# Approximate values from a learned model (not simulated directly)

We ran ML-r²SCAN on a neutral Se vacancy in La4Ge2SeS (P2/m) (Se-rich) and found that its defect formation enthalpy ΔHf is 5.00 eV.

When SrGeO3/SrTiO3 (substrate: LaInO3(001)) is calculated with an ML model of a dielectric-dependent hybrid + SOC (remark: this method failed a lab check), the electron barrier from SrGeO3 into SrTiO3 is 1.31 eV.